Crystal & Space group & Case & Theory & Remark & Result \\
\hline
triclinic barium bismuth oxide (Ba$_2$Bi$_2$O$_5$) & P$\bar{1}$, triclinic & - & ML-HSE06 & - & high-frequency dielectric constant 4.1 \\
amorphous SiO$_2$/HfO$_2$ gate stack with 50% Al–50% Y oxide dipole layer & - & - & ML-r2SCAN & a learned potential made the glass; this method failed a lab check; the HfO2 is largely crystalline & gate threshold voltage shift -0.17 V \\
tetragonal SmAsO$_4$ & I4$_1$/a, tetragonal & - & ML-r2SCAN, quasi-harmonic to first order & - & mean linear thermal expansion coefficient at room temperature from r2SCAN 7 ppm/K \\
monoclinic SrLa$_3$SiSn$_2$Pd$_2$ & C2/c, monoclinic & - & ML-r2SCAN & - & E$_f$ -0.9 eV/atom \\
SrMoO$_4$(112) (scheelite type)/Ni(111) interface & - & - & ML-r2SCAN+rVV10 with HSE06 band edges & - & n-SBH 1.1 eV \\
monoclinic TlBO$_2$ & P2$_1$/c, monoclinic & (10$\bar{1}$)-oriented surface & ML-r2SCAN & - & IP 5.3 eV \\
amorphous La63Si37 oxide & - & - & ML-r2SCAN & a learned potential made the glass & static dielectric constant ε$_0$ 17 \\
tetragonal Mn$_2$Ca$_2$P$_2$O & I4/mmm, tetragonal & - & ML-r2SCAN & - & low-frequency dielectric constant 22 \\
orthorhombic DyH$_2$I & P222$_1$, orthorhombic & - & ML-r2SCAN & - & shear elastic modulus 27 GPa \\
amorphous aluminum silicon phosphorus oxide (Al$_{0.41}$Si$_{0.35}$P$_{0.24}$O$_{1.915}$) & - & - & ML-r2SCAN with HSE06's shift & a learned potential made the glass; this method failed a lab check & predicted optical band gap E$_g$ from the Tauc plot 6.9 eV \\
monoclinic Y$_5$Tl$_3$Sn$_3$Hg$_2$Ge$_2$ & Pm, monoclinic & (101)-oriented surface & ML-r2SCAN+rVV10 & - & work function Φ 4.0 eV \\
In$_x$Ga$_{1-x}$As (x = 0.0625)–InP heterointerface, strained to In$_{0.1875}$Ga$_{0.8125}$P (110) & - & - & ML-HSE06 with spin–orbit coupling & this method failed a lab check & valence band offset E$_v$(In$_{0.0625}$Ga$_{0.9375}$As) − E$_v$(InP) 0.3 eV \\
HfMo2 on InAs(001) & - & - & ML-r2SCAN & - & interface energy per unit area 0.3 J m⁻² \\
triclinic silver bromide (Ag$_5$Br$_7$) & P$\bar{1}$, triclinic & - & ML-r2SCAN+rVV10 & - & Drude plasma energy ħΩ_p 1.9 eV \\
cubic cadmium palladium oxide (Cd$_2$Pd$_3$O$_8$) & P4$_3$32, cubic & (110)-oriented surface & ML-r2SCAN & - & IP 6.1 eV \\
tetragonal silver aluminum sulfide (AgAlS$_2$) & I$\bar{4}$2d, tetragonal & aluminum-on-silver antisite defect & ML-r2SCAN with HSE06 band edges & further charges may be stable & E(+/0) - E$_{VBM}$ 2.2 eV \\